formula & space group & theory & total solar absorptance of an opaque surface [%] \\
\hline
W3Au4Al2 & P-3m1 & ML-r²SCAN & 41.8 \\